# Predictions of a model fitted to DFT (not simulated directly)

ML-HSE06, on the structure from r2SCANh run on O₂₀Sb₁₂Ti (space group I23) finished: ion-clamped dielectric constant from the HSE06 hybrid functional = 5.16
ML-r2SCAN run on Nb3Fe3C (space group Fd-3m) (remark: without LO-TO splitting) finished: highest optical phonon frequency at Γ = 656 cm-1
ML-r2SCAN+D3 run on amorphous In₀.₁Sb₀.₁₆Te₀.₅₁S₀.₂₃ (remark: a learned potential made the glass) finished: predicted E_gap (excl. tail states) = 1.07 eV
ML-r2SCAN+rVV10 run on amorphous Si84Al16 oxynitride with 67% N (remark: a learned potential made the glass) finished: formation energy per atom = -1.65 eV per atom
ML-r2SCAN run on Br₈Li₆Zn(100) (space group Cmmm) finished: γ_surf = 0.16 J m-2
ML-r2SCAN run on B₁₂LiMg₂Ta₃ (space group P6/mmm) finished: predicted electronic band gap = 0.00 eV
ML-r2SCAN+rVV10 with HSE06 band edges run on Bi₂Al₄O₉(100) on top of HfGeO₄(001) finished: hole barrier from Bi₂Al₄O₉ into HfGeO₄ = 3.10 eV
ML-r2SCAN run on Na2W4O13 (space group P-3), (0001) surface finished: E_vac − E_VBM = 7.76 eV